Machine-learning estimates for known or invented materials

P5H10C12N5 (space group R3c) | ML-DFT (r2SCAN) | CBM effective mass: 4.6 m₀
C8H14N2O9Mn (space group C2/c, monoclinic) | ML-r²SCAN+rVV10 | CBM effective mass: 7.4 m₀
C11H13Br2O2PGe (space group P-1, triclinic) | ML-r²SCAN+rVV10 | CBM effective mass: 4.5 m₀
K3Ce3US8 (space group R-3m, rhombohedral) | ML-r²SCAN+rVV10 | CBM effective mass: 7.2 m₀
NaGd2CuPb2Se6 (space group Cc, monoclinic) | ML-r²SCAN+rVV10 | CBM effective mass: 1.00 m₀
Tl2Mn(ZnO4)2·6H2O (space group P21/c, monoclinic) | ML-r²SCAN+U+rVV10 | CBM effective mass: 0.62 m₀
C22H28MnN6O10Se2 (space group P-1, triclinic) | ML-r²SCAN+rVV10 | CBM effective mass: 5.4 m₀
C20H24N2O6W2 (space group P-1, triclinic) | ML-r²SCAN+rVV10 | CBM effective mass: 7.2 m₀
NiSn2S4 (space group P-1, triclinic) | ML-DFT (r2SCAN) | CBM effective mass: 0.63 m₀
Ba5PbAs2 (space group Pnma, orthorhombic) | ML-r²SCAN+rVV10 | CBM effective mass: 0.60 m₀
InGeTe3 (space group P-31m) | ML-r²SCAN, without spin-orbit coupling, over all directions | CBM effective mass: 0.28 m₀
Zn3CaCr4O16 (space group R-3, rhombohedral) | ML-DFT (r2SCAN) | CBM effective mass: 5.2 m₀